The ML-estimated Young modulus of GaFe3S is usually quoted as 218 GPa.
By comparison, the ML-estimated Young modulus of ordered Si0.75Ge0.25Te is 39.7 gigapascals.